Ca on Cs's site in CsNaTe (P4/nmm) was studied in ML-DFT-HSE06 (remark: further charges may be stable), where its E_CBM - E(+1/0) equals 0.12 eV.
Within ML-DD-RSH-CAM, interstitial H in Sr3BiN (Pm-3m) (remark: further charges may be stable) is found to have an E_CBM - E(+1/0) of 0.00 eV.
The Sb_Zn defect in K4ZnSb2 (#166) was studied in ML-r2SCAN+rVV10 with HSE06 band edges (remark: further charges may be stable), where its E_CBM - E(+1/0) equals 1.04 eV.
The Sm_Cd defect in Cu2CdSiSe2S2 (#5) was studied in ML-DFT-HSE06 (remark: further charges may be stable; 4f levels left out), where its E_CBM - E(+1/0) equals 0.01 eV.
Within ML-r2SCAN with HSE06 band edges, the W_Ta defect in TlPbTa3TeO10F2 (#19) (remark: further charges may be stable) is found to have an E_CBM - E(+1/0) of 1.17 eV.
The Li_i defect in ZrTiGe (#216) was studied in ML-DFT-HSE06 (remark: further charges may be stable), where its E_CBM - E(+1/0) equals 0.07 eV.
Zr on Er's site in NaErO2 (Pc) was studied in ML-DFT-HSE06 (remark: further charges may be stable; 4f levels left out), where its E_CBM - E(+1/0) equals 0.39 eV.
Within ML-r2SCAN with HSE06 band edges, Mn on Sc's site in Mn3Sc2O6 (I4/mcm) (remark: further charges may be stable) is found to have an E_CBM - E(+1/0) of 2.67 eV.
Within ML-r2SCAN with HSE06 band edges, the H_i defect in PdS (#84) (remark: further charges may be stable) is found to have an E_CBM - E(+1/0) of 0.03 eV.
Within ML-DFT-HSE06, La on Ca's site in Ba2CaAl2P4 (C2/m) (remark: further charges may be stable) is found to have an E_CBM - E(+1/0) of 0.03 eV.
The Cr_Ta defect in Ta2O5 (#12) was studied in ML-DFT-HSE06 (remark: further charges may be stable), where its E_CBM - E(+1/0) equals 3.23 eV.
Within ML-DD-RSH-CAM, the W_As defect in enargite Cu3AsS4 (remark: further charges may be stable) is found to have an E_CBM - E(+1/0) of 0.14 eV.
The S_Zn defect in Zn35Cd5Se8S32 (#22) was studied in ML-r2SCAN with HSE06 band edges (remark: further charges may be stable), where its E_CBM - E(+1/0) equals 2.15 eV.
Within ML-DFT-HSE06, In on Mg's site in Mg3In2O6 (I4/mmm) (remark: further charges may be stable) is found to have an E_CBM - E(+1/0) of 0.00 eV.
Within ML-DFT-HSE06, Gd on Ba's site in Ba2SeS (R-3m) (remark: further charges may be stable; 4f levels left out) is found to have an E_CBM - E(+1/0) of 0.04 eV.
The S_Bi defect in BiOI (#129) was studied in ML-r2SCAN+rVV10 with HSE06 band edges (remark: further charges may be stable), where its E_CBM - E(+1/0) equals 1.25 eV.
In on V's site in Ba2VN3 (Cmce) was studied in ML-r2SCAN with HSE06 band edges (remark: further charges may be stable), where its E_CBM - E(+1/0) equals 1.74 eV.
The Au_Ge defect in LaInGeS4 (#4) was studied in ML-r2SCAN+rVV10 with HSE06 band edges (remark: further charges may be stable), where its E_CBM - E(+1/0) equals 1.77 eV.
Within ML-DFT-HSE06, Re on Se's site in Nb2Se9 (P-1) (remark: further charges may be stable) is found to have an E_CBM - E(+1/0) of 0.99 eV.
Within ML-r2SCAN with HSE06 band edges, the P_Cd defect in CdSnP2 (#122) (remark: further charges may be stable) is found to have an E_CBM - E(+1/0) of 0.16 eV.
Within ML-r2SCAN with HSE06 band edges, the In_Cd defect in CdSiAsP (#24) (remark: further charges may be stable) is found to have an E_CBM - E(+1/0) of 0.02 eV.
Within ML-r2SCAN with HSE06 band edges, the Si_Ga defect in CdGaON (#29) (remark: further charges may be stable) is found to have an E_CBM - E(+1/0) of 0.01 eV.
The Eu_Sr defect in BaSr2MgSi2O8 (#164) was studied in ML-DFT-HSE06 (remark: further charges may be stable), where its E_CBM - E(+1/0) equals 3.91 eV.
The Br_S defect in Sr2HfS4 (#55) was studied in ML-r2SCAN+rVV10 with HSE06 band edges (remark: further charges may be stable), where its E_CBM - E(+1/0) equals 0.05 eV.